Machine-learning estimates, not calculations

formula, symmetry, system, functional, remark, result
monoclinic HfO2, -, Ca on Hf's site next to interstitial Ni, estimated HSE06, shallow levels aren't counted, -1/-2 thermodynamic level (from VBM) 3.84 eV
beta-Ga2O3, C2/m, B on Ga's site next to Se on O's site, estimated HSE06, shallow levels aren't counted, transition level for +2/0 relative to the VBM 1.6 eV
monoclinic ZrO2, P21/c, nearest-neighbour pair of the W-on-Zr substitution and Mn at an interstitial site, surrogate HSE06, shallow levels aren't counted, position of the +3/+2 level above the VBM 2.67 eV
θ-Al2O3, -, nearest-neighbour pair of a single Hf atom replacing Al and one Na atom in an interstitial position, ML-predicted HSE06, shallow levels aren't counted, position of the 0/-2 level above the VBM 6.53 eV